Neural-network predictions for possibly hypothetical materials (not first-principles results):

formula	symmetry	functional	result
Rh3Pt16Hg3Ag6	P4/mmm	ML-r2SCAN meta-GGA	ħω_p 4.5 eV
CaAgGa6	P4/mmm	ML-r2SCAN meta-GGA	ħω_p 5.4 eV
Ca3Mn6Ge7Rh4	P2_12_12_1	ML-r2SCAN meta-GGA	ħω_p 1.7 eV
Pt2Sc6C	P2_1/c	ML-r2SCAN meta-GGA	ħω_p 1.6 eV
Y6Al3Ga10Cu8	Cmmm	ML-r²SCAN, from the Fermi surface	average plasma frequency ωp 4.0 eV
Y2Hf2TiMo	Pmn21	ML-r²SCAN+rVV10	ħω_p 2.1 eV
Sr4Rh3Al	Pmm2	ML-r2SCAN meta-GGA	ħω_p 2.6 eV
Hf10Zr2GaN9	Amm2	ML-r2SCAN meta-GGA	ħω_p 3.5 eV
V3Zr2ScN3	Cmcm	ML-r2SCAN meta-GGA	ħω_p 3.1 eV
Rh3Pt3V2Zr5	Imm2	ML-r2SCAN meta-GGA	ħω_p 2.3 eV
CePdAl3	I4mm	ML-r2SCAN meta-GGA	ħω_p 3.5 eV
Ag6LuO8Cl	Fm-3m	ML-r2SCAN meta-GGA	ħω_p 1.9 eV
Sc2AuZn16	R3m	ML-r2SCAN meta-GGA	ħω_p 3.9 eV
Au3CuBa4	Pmm2	ML-r2SCAN meta-GGA	ħω_p 3.6 eV
Ta2S3	P6_3/mmc	ML-r²SCAN+rVV10, from the Fermi surface	average plasma frequency ωp 2.1 eV
HfY5N5	C2/m	ML-r2SCAN meta-GGA	r2SCAN plasma frequency 3.5 eV
Sn3Ge4Si	R3m	ML-r2SCAN meta-GGA	r2SCAN plasma frequency 1.1 eV
Sn4Cu2Rh	R-3m	ML-r2SCAN meta-GGA	ħω_p 6.3 eV
GaPdCoHf	F-43m	ML-r2SCAN meta-GGA	ħω_p 3.2 eV
CoCaSi	Pnma	ML-r2SCAN meta-GGA	ħω_p 2.3 eV
Ni3Y2LaCa5	Cmmm	ML-r2SCAN meta-GGA	ħω_p 2.1 eV
In5Zn12Nb3Sc4Hf4	P2/m	ML-r2SCAN meta-GGA	ħω_p 2.4 eV
RhAl3Ir12	P2	ML-r2SCAN meta-GGA	ħω_p 3.7 eV
VNiCu	Cmcm	ML-r2SCAN meta-GGA	ħω_p 3.8 eV
TiY	Pm-3m	ML-r²SCAN, from the Fermi surface	average plasma frequency ωp 2.8 eV
LuHfCo2	Fm-3m	ML-r²SCAN, from the Fermi surface	average plasma frequency ωp 4.5 eV
neptunium diantimonide	Cmce	ML-r2SCAN meta-GGA	ħω_p 2.3 eV
LaY5Hf5Sb3Au7	P6_3/mmc	ML-r2SCAN meta-GGA	ħω_p 2.2 eV
KIn3	R-3m	ML-r2SCAN meta-GGA	ħω_p 3.2 eV
As3Te2S	P-3m1	ML-r2SCAN meta-GGA	ħω_p 0.6 eV
Ni2ScGe	R-3m	ML-r2SCAN meta-GGA	ħω_p 5.0 eV
SnHf4P	I422	ML-r2SCAN meta-GGA	ħω_p 3.3 eV